InGaAs (In content 37.5%)–Al<sub>0.125</sub>Ga<sub>0.875</sub>P<sub>0.8125</sub>Sb<sub>0.1875</sub> heterointerface, (001) orientation, at the in-plane lattice constant of In<sub>0.5625</sub>Al<sub>0.4375</sub>P | ML-HSE06+SOC (remark: this method failed a lab check) | hole barrier from the first layer into the second: 0.1 eV
triclinic AlK<sub>2</sub>NaO<sub>3</sub> in P-1, no. 2 | ML-HSE06 | electronic permittivity: 2.5